## KTlYInSe4 in P2/m, No. 10
ML-r²SCAN results
CBM effective mass: 0.43 m_e

## Rb2ZnSnTe4 in I-42m, No. 121
ML-r²SCAN+rVV10 results
CBM effective mass: 0.34 m_e

## Pb3TiO5 in P21
ML-r²SCAN results
CBM effective mass: 0.94 m_e

## Cs3SnTe3 in C2/c
ML-r²SCAN+rVV10 results
CBM effective mass: 0.80 m_e